# Machine-learning estimates for materials that may not exist (not calculations)

Al2FeTc8W (C2/m) by ML-r2SCAN => unscreened plasma frequency 3.1 eV
MnPt5Fe4 (P4/mmm) by ML-r2SCAN => unscreened plasma frequency 5.5 eV
Pd3Cu5 (Cmmm) by ML-r2SCAN => unscreened plasma frequency 6.1 eV
Mg14AgGa (P4/mmm) by ML-r2SCAN => unscreened plasma frequency 6.5 eV